# Predictions of a model fitted to DFT for real and hypothetical materials (not calculations)

Q: What does ML-r2SCAN+U give for O and Co on each other's sites in CoO2 (P-3m1) (charge: 0)?
A: The antisite pair formation energy (nearby sites) is 6.6 eV.

Task: estimate the ML-r2SCAN+D3 result for a-Ga₄₁Si₉Te₂₈Se₂₂ (at.%) (remark: a learned potential made the glass).
Answer: estimated E_g excluding tail states 1.6 eV

Q: What does ML-r²SCAN give for the (001) surface of Y2FeC2 (C2/m)?
A: The work function Φ is 3.0 eV.

Task: estimate the ML-r²SCAN result for the a-SiO₂/a-HfO₂ heterostructure with a ternary oxide interlayer of 75 cation% Sr and 25 cation% Sm (remark: a learned potential made the glass; this method failed a lab check; the HfO2 is largely crystalline).
Answer: V_th shift -1.03 V

Q: What does ML-r²SCAN give for a-(ZnO)₀.₇₁₅(SnO₂)₀.₁₆₈(In₂O₃)₀.₀₇₈(Ga₂O₃)₀.₀₃₉ (remark: a learned potential made the glass)?
A: The static relative permittivity ε_r is 14.

Q: What does ML-r2SCAN with hybrid band edges give for amorphous Al0.7Y0.3O1.5 on Ga2AsP (remark: a learned potential made the glass; this method failed a lab check)?
A: The conduction band offset (Al₀.₇Y₀.₃O₁.₅ relative to Ga₂AsP) is 1.8 eV.

Task: estimate the ML-r2SCAN+rVV10 result for a-Ga₂₁Ge₂₆Se₅₃ (at.%) (remark: a learned potential made the glass).
Answer: E 35 GPa

Q: What does ML-r2SCAN+rVV10 give for a-Si₄₉C₄₄N₇ (density 2.505 g/cm³) (remark: a learned potential made the glass)?
A: The per-atom formation energy is 0.1 eV/atom.

Q: What does ML-r2SCAN+rVV10 with HSE06 band edges give for AlInN₂(100) [wurtzite (11-20)] with a TiAl(101) overlayer (remark: this method failed a lab check)?
A: The electron injection barrier is 0.4 eV.

Q: What does ML-r²SCAN give for C₁₅H₁₁NO₂ (P1̄)?
A: The ion-clamped dielectric constant is 3.2.

Q: What does ML-r2SCAN+rVV10 with HSE06 band edges give for Cd(0001) on BeO(11−20) (wurtzite structure)?
A: The electron injection barrier is 4.5 eV.

Task: estimate the ML-r²SCAN result for Li2 O16 Sc2 Se1 W3 (Immm).
Answer: optical dielectric constant calculated with r2SCAN 4.5

Task: estimate the ML-HSE06 result for K4CaI6 (R-3c).
Answer: ion-clamped dielectric constant 3.0

Q: What does ML-r²SCAN give for TbLu2H9O9 (P63/m)?
A: The conduction-band effective mass is 0.5 m_0.

Task: estimate the ML-r2SCAN+rVV10 result for cesium thallium lead iodide (Cs₃Tl₃PbI₈) (R3̄m).
Answer: valence-band hole effective mass 2.0 m_0

Q: What does ML-r²SCAN give for tantalum aluminum silicide (TaAlSi₈) (P3̄m1)?
A: The E_form is 0.0 eV/atom.

Q: What does ML-DD-RSH-CAM with spin-orbit coupling give for Ge1 Mg4 Se6 (Cc)?
A: The estimated bandgap is 3.0 eV.

Q: What does ML-HSE06 give for the (010) surface of K2ZnCl4 (Pmn21) (from the bulk band edges)?
A: The VBM depth below vacuum is 7.5 eV.

Q: What does ML-r2SCAN+rVV10 give for C2/m NbAs2(10-1) on Fm-3m NiO(100) (remark: this method failed a lab check)?
A: The W_sep is 0.8 J m-2.

Q: What does ML-r2SCAN+rVV10 give for Va_Te⁰ in ordered SnTe₀.₂₅Se₀.₇₅ (Pmn2₁) (Te-rich growth conditions)?
A: The E_form is 2.0 eV.

Task: estimate the ML-HSE06 result for Br9 N4 Rb3 (R3m).
Answer: estimated bandgap 2.9 eV

Q: What does ML-r2SCANh give for calcium ruthenium oxide (Ca₇Ru₂O₁₂) (R32)?
A: The estimated bandgap is 2.5 eV.

Task: estimate the ML-r2SCAN+rVV10 with HSE06 band edges result for BiS₂(101̄) with a NdGa₂(101̄2) overlayer (remark: this method failed a lab check; 4f levels left out).
Answer: electron injection barrier 0.3 eV

Task: estimate the ML-r²SCAN result for an amorphous SiO₂/HfO₂ stack with an oxide layer whose cations are 50% rubidium and 50% niobium at a combined areal density of 10.9×10¹⁴ cm⁻² (remark: a learned potential made the glass; this method failed a lab check; the HfO2 is largely crystalline).
Answer: V_th shift -1.22 V

Task: estimate the ML-r²SCAN result for W₄₂Ni₂₈B₃₀ metallic glass (at.%) (remark: a learned potential made the glass).
Answer: ρ 14.1 g/cm3

Task: estimate the ML-r2SCAN+rVV10 result for the Ta(110)–TiN(001) (rock salt structure) interface (remark: this method failed a lab check).
Answer: W_sep 3.0 J m-2

Task: estimate the ML-RPBE result for a (111) slab of potassium sulfide (K₁₆S₇) (I4̄3m).
Answer: RPBE adsorption energy of O 0.0 eV

Task: estimate the ML-r²SCAN result for TbIrPb (P-62m).
Answer: bulk resistivity at room temperature 69 μΩ-cm

Task: estimate the ML-r2SCAN, from the Fermi surface result for Y₂Al₃ intermetallic (Fdd2).
Answer: average unscreened plasma frequency 2.7 eV

Q: What does ML-r²SCAN give for lanthanum nickel ruthenium boride (LaNiRuB₂) (Pmm2)?
A: The rigidity modulus is 74 GPa.

Q: What does ML-r2SCAN+rVV10 give for beryllium molybdenum phosphide (BeMoP₂) (I4̄2d)?
A: The rigidity modulus is 86 GPa.

Task: estimate the ML-PBE0 result for As2 Bi2 Ca3 O19 Pd3 (P2₁/m).
Answer: estimated bandgap 3.1 eV